In place of calculations or measurements, all entries below give a machine-learned model's estimate of what the named method would yield. Some random noise has been added.

In the case of Pd on Cd's site next to interstitial Zn in zinc-blende CdTe (F-43m), the binding energy (positive if they attract) (between neutral defects) from ML-predicted HSE06 is 1.89 eV.
With the ML-predicted HSE06 functional, the binding energy (positive if they attract) (between neutral defects) for H on O's site next to vanadium on Cu's site in Cu2O (Pn-3m) works out to about 0.7 eV.
This section concerns a H_i-La_Si pair in 4H-SiC (P63mc), whose binding energy (positive if they attract) (between neutral defects) in ML-predicted HSE06 is 3.7 eV.
For the pairing energy (neutral defects, positive if bound) of Ti on C's site next to interstitial Mn in C (Fd-3m), ML-predicted HSE06 yields about 3.8 eV.
ML-predicted HSE06 pair stabilization energy (energy saved by combining two neutral defects into a neutral complex) for monolayer MoSe2 containing tungsten occupying one Mo site and palladium at a site normally held by Mo as nearest neighbours: 0.9 eV.
We consider the Ba-Cu pair (Ba_B–Cu_i) in zincblende boron monoarsenide, for which the ML-predicted HSE06 pairing energy for neutral defects (positive if bound) is about 2.2 eV.
Question: For a defect pair of a F dopant on a Se site and a Cu interstitial in 2H-WSe2 (P63/mmc, #194), what is the pairing energy (positive if bound) for neutral defects in ML-predicted HSE06? Answer: 0.24 eV.
